Approximate values: calculated results with some random noise added.

Q: What is the approximate r2SCAN+rVV10 work of separation for Mo-terminated Mo3Si(001) covered by Au(111)? A: 2.26 J m-2.
Here the work of separation for P4/nmm BiOI(001) on F-43m ZnSe(100) is given by approximate r2SCAN+rVV10 as 0.4 J m-2.
We consider Pm-3m VRh3(100) grown on Pnma Co2Si(001), for which the approximate r2SCAN+rVV10 work of separation is about 4.6 J m-2.
[approximate r2SCAN+rVV10] The work of separation for Pm-3m ThRh3(111) on P63/m Si3N4(10-10) (remark: this method failed a lab check: work of separation) is 2.57 J m-2.
Note that the approximate r2SCAN+rVV10 work of separation for Os(0001) on La2O3(0001) (A-type sesquioxide structure) (remark: this method failed a lab check: a work of adhesion's change between two substrates) is about 1.27 J m-2.
In this work, the work of separation for Pnma Bi2S3(100) on P4mm BaTiO3(110) at the approximate r2SCAN+rVV10 level is 1.3 J m-2.
What does approximate r2SCAN+rVV10 give for the work of separation of P63/mmc Nb2AlC(0001) grown on P6/mmm YGa2(10-11)? about 3.81 J m-2.
In the case of P63mc GaN(10-10) grown on P63/mmc K3Bi(0001), the work of separation from approximate r2SCAN+rVV10 is 1.28 J m-2.
Our approximate r2SCAN+rVV10 estimate of the work of separation for Cmcm ScGe(010) grown on F-43m AlAs(110) (remark: this method failed a lab check: work of separation) is about 0.88 J m-2.
With approximate r2SCAN+rVV10, the work of separation for R-3m Ba3As2O8(0001) grown on R3m MoS2(0001) is about 0.30 J m-2.
With exchange and correlation described by approximate r2SCAN+rVV10, the work of separation for I4mm Pb2ZrTiO6(110) [perovskite (100)] grown on Pa-3 PtP2(100) is about 1.38 J m-2.
The approximate r2SCAN+rVV10 work of separation for P4/nmm Ba2OTe(001) on Fm-3m Ar(100) is 0.18 J m-2.
Evaluating the work of separation for Fd-3m ZnAl2O4(100) grown on P42/nmc HfO2(001) with approximate r2SCAN+rVV10 gives 3.46 J m-2.
Q: What is the approximate r2SCAN+rVV10 work of separation for Pnma PtSi(100) on Pbcn W2C(101)? A: 4.3 J m-2.
For a system consisting of Amm2 BaTiO3(010) grown on P-4m2 AlInP2(100) [zincblende (110)], the approximate r2SCAN+rVV10 work of separation is 2.03 J m-2.
The work of separation for P21/m In6S7(101) grown on P-6m2 InSe(0001), according to approximate r2SCAN+rVV10, is 0.5 J m-2.
For the work of separation for I4/mmm In(101) grown on Pnma GeS(100) (remark: this method failed a lab check: work of separation), the approximate r2SCAN+rVV10 value is about 0.4 J m-2.
The work of separation obtained with approximate r2SCAN+rVV10 for Pmc21 AlGaN2(100) [wurtzite (11-20)] grown on Cm AlGa3N4(010) [wurtzite (11-20)] is about 5.1 J m-2.
